Surrogate-model predictions

## YOF in R-3m, W migration by the interstitial mechanism, rhombohedral, charge +1
surrogate r²SCAN results
migration barrier: 1.74 eV